At the ML-r²SCAN+rVV10 level, the V_Te^× defect in monoclinic Sr14Na2Ge3Te9 (space group P2) (Te-rich) shows a defect formation enthalpy ΔHf of 4.52 eV.
According to ML-r²SCAN+U, a neutral O vacancy in Sr2MnWO6 (space group Fm-3m) (O-rich) has a defect formation enthalpy ΔHf of 5.72 eV.
At the ML-r2SCAN meta-GGA level, a neutral N vacancy in InTi3N2 (space group P63/mmc) (N-rich) shows a defect formation enthalpy ΔHf of 3.66 eV.
According to ML-r2SCAN meta-GGA, the V_Si^× defect in orthorhombic Ni3Ra2Si5 (space group Ibam) (Si-rich) has a defect formation enthalpy ΔHf of 1.04 eV.
At the ML-r²SCAN+rVV10 level, the V_Ba^× defect in orthorhombic Lu2BaO4 (space group Cmcm) (Ba-rich) shows a defect formation enthalpy ΔHf of 8.06 eV.
According to ML-r²SCAN+U, a neutral O vacancy in MnRbO4 (space group Pnma) (O-rich) has a defect formation enthalpy ΔHf of 1.10 eV.
According to ML-r2SCAN meta-GGA, the V_P^× defect in monoclinic SbP5 (space group P2_1/m) (P-rich) has a defect formation enthalpy ΔHf of 1.04 eV.
At the ML-r²SCAN+U level, a neutral O vacancy in Ca2NbO3 (space group P-3m1) (O-rich) shows a defect formation enthalpy ΔHf of 6.40 eV.
At the ML-r2SCAN meta-GGA level, the V_Ni^× defect in orthorhombic NiN (space group Pnma) (Ni-rich) shows a defect formation enthalpy ΔHf of 0.88 eV.
According to ML-r2SCAN meta-GGA, the V_Se^× defect in rhombohedral ScNaSe2 (space group R-3m) (Se-rich) has a defect formation enthalpy ΔHf of 4.48 eV.
At the ML-r2SCAN meta-GGA level, a neutral Sn vacancy in SnSb (space group Fm-3m) (Sn-rich) shows a defect formation enthalpy ΔHf of 0.79 eV.
According to ML-r2SCAN meta-GGA, the V_In^× defect in rhombohedral Sn2Ti4InN3 (space group R-3m) (In-rich) has a defect formation enthalpy ΔHf of 0.68 eV.
According to ML-r2SCAN meta-GGA, the V_La^× defect in tetragonal Ga2LaBa2 (space group P4/mbm) (La-rich) has a defect formation enthalpy ΔHf of 1.33 eV.
According to ML-r2SCAN meta-GGA, the V_Fe^× defect in tetragonal Al2NiFe (space group I4/mmm) (Fe-rich) has a defect formation enthalpy ΔHf of 0.51 eV.
At the ML-r2SCAN meta-GGA level, the V_La^× defect in trigonal La2SrC (space group P-3m1) (La-rich) shows a defect formation enthalpy ΔHf of 2.25 eV.
According to ML-r²SCAN+rVV10, a neutral Ta vacancy in K2Ta3Cl9 (space group C2/m) (Ta-rich) has a defect formation enthalpy ΔHf of 3.34 eV.
According to ML-r2SCAN meta-GGA, the V_Ti^× defect in cubic Fe4TiSr (space group F-43m) (Ti-rich) has a defect formation enthalpy ΔHf of 2.08 eV.
According to ML-r2SCAN meta-GGA, the V_Na^× defect in monoclinic Sn6EuNa8 (space group P2_1/m) (Na-rich) has a defect formation enthalpy ΔHf of 0.76 eV.
At the ML-r²SCAN+rVV10 level, a neutral Ag vacancy in AgHg2GaS4 (space group I-42m) (Ag-rich) shows a defect formation enthalpy ΔHf of 1.04 eV.
According to ML-r2SCAN meta-GGA, a neutral Se vacancy in BaCu2Se2 (space group P-3m1) (Se-rich) has a defect formation enthalpy ΔHf of 3.31 eV.
At the ML-r2SCAN meta-GGA level, the V_Ni^× defect in orthorhombic NiFe2Si6 (space group Immm) (Ni-rich) shows a defect formation enthalpy ΔHf of 2.36 eV.
At the ML-r2SCAN meta-GGA level, the Vac_Rh^× defect in trigonal PtRh5V2 (space group P31m) (Rh-rich) shows a defect formation enthalpy ΔHf of 2.05 eV.
According to ML-r2SCAN meta-GGA, the V_O^× defect in monoclinic Fe4Mn4MgBa7O24 (space group Cm) (O-rich) has a defect formation enthalpy ΔHf of 0.24 eV.
According to ML-r²SCAN+rVV10, the V_S^× defect in orthorhombic Lu2SeS2 (space group Immm) (S-rich) has a defect formation enthalpy ΔHf of 5.05 eV.
At the ML-r²SCAN+rVV10 level, the V_H^× defect in triclinic C8H14AgNO5S (space group P-1) (H-rich) shows a defect formation enthalpy ΔHf of 1.63 eV.
According to ML-r2SCAN meta-GGA, the V_Co^× defect in monoclinic Co2La8Ca (space group C2/m) (Co-rich) has a defect formation enthalpy ΔHf of 0.61 eV.
According to ML-r2SCAN meta-GGA, the V_Ba^× defect in orthorhombic Mn6La2Ba4O13 (space group Fmmm) (Ba-rich) has a defect formation enthalpy ΔHf of 4.32 eV.
According to ML-r²SCAN+rVV10, a neutral Se vacancy in InZr4Se8 (space group P1) (Se-rich) has a defect formation enthalpy ΔHf of 3.50 eV.
At the ML-r2SCAN meta-GGA level, a neutral Tc vacancy in LaIn2Fe4Tc2Pd (space group C2/m) (Tc-rich) shows a defect formation enthalpy ΔHf of 1.21 eV.
At the ML-r2SCAN meta-GGA level, a neutral Y vacancy in YMoN3 (space group Pmc21) (Y-rich) shows a defect formation enthalpy ΔHf of 8.78 eV.
At the ML-r2SCAN meta-GGA level, the V_Ge^× defect in orthorhombic AlLa2Ge3 (space group Pbam) (Ge-rich) shows a defect formation enthalpy ΔHf of 0.91 eV.
According to ML-r2SCAN meta-GGA, a neutral Fe vacancy in LaFeGe2 (space group P-1) (Fe-rich) has a defect formation enthalpy ΔHf of 0.15 eV.